Approximate values from a learned model for known or invented materials (not simulated directly)

With ML-r²SCAN+rVV10 with HSE06 band edges, we obtain for P-3m1 La2O2S(0001) on P3121 BaZnO2(10-10), fit 2 a valence-band edge of La2O2S above that of BaZnO2 of 0.33 eV.